Machine-learning estimates, not calculations

compound  case  theory  result
polar orthorhombic HfO2  Mg_Hf-Fe_i complex  surrogate HSE06  binding energy (positive if they attract) (Fermi level at mid-gap) 1.16 eV
wurtzite GaN  Zn_Ga-Zr_Ga pair  ML-estimated HSE06  binding energy of the 0 complex 0.57 eV